Learned estimates of DFT results

[ML-DFT (r2SCAN)] CuGaOS (Cc, monoclinic), neutral copper monovacancy, Cu-rich: E_f = -0.06 eV
[ML-r2SCAN+U+rVV10] CoWTeO₆ (P2₁2₁2, orthorhombic), neutral tungsten monovacancy, W-rich: E_f = 11.28 eV
[ML-DFT (r2SCAN)] Ti₃Ga (Cmcm, orthorhombic), neutral titanium monovacancy, Ti-rich: E_f = 2.13 eV
[ML-DFT (r2SCAN)] Sc₂Cd₂N (P3̄m1, trigonal), neutral scandium monovacancy, Sc-rich: E_f = 3.75 eV
[ML-DFT (r2SCAN)] Cu2Ag5In (I4/mmm), neutral Cu vacancy, Cu-rich: E_f = 0.35 eV
[ML-DFT (r2SCAN)] Hf₄CuAlN₂ (P6̄m2, hexagonal), neutral nitrogen monovacancy, N-rich: E_f = 4.45 eV
[ML-DFT (r2SCAN)] Pd₂Nb₃ (P3̄m1, trigonal), neutral palladium monovacancy, Pd-rich: E_f = 2.18 eV
[ML-DFT (r2SCAN)] Ge₄AlSiN₂ (P6̄m2, hexagonal), neutral nitrogen monovacancy, N-rich: E_f = 4.07 eV
[ML-DFT (r2SCAN)] Li2BaSnS4 (I-42m), neutral S vacancy, S-rich: E_f = 2.06 eV
[ML-hybrid DFT (HSE06)] KTaTeO₆ (P2/c, monoclinic), neutral oxygen monovacancy, O-rich: E_f = 2.13 eV
[ML-DFT (r2SCAN)] Sr₅La₃Zn₈Sb₃Ir₂ (C2/m, monoclinic), neutral zinc monovacancy, Zn-rich: E_f = 0.76 eV
[ML-DFT (r2SCAN)] SrAgZnAl2 (Imm2), neutral Ag vacancy, Ag-rich: E_f = 1.00 eV